Estimates, from a fitted model

For each compound: ML-estimated band gap [electronvolts]; ML-estimated bulk modulus [GPa]; ML-estimated thermal conductivity [W/mK]
Bi₄Cl₂O₅ is 2.82 44.3 1.14
Rb2In3AgSe6 (space group C2/c) is 1.74 24.2 0.60
CaPrCuS₃ is 2.29 62 1.38
NaAg₂AsO₄ is 2.47 67 1.34
Hf₇O₁₆Ir is 2.66 207 4.64
Na₂Cs₂Ga₁₀O₁₇ is 4.44 77 3.30
IBi₂.₉₇Gd₀.₀₃O₈ is 2.47 77 1.22
SrGe₄.₈Si₁.₂N₈ is 3.22 139 5.8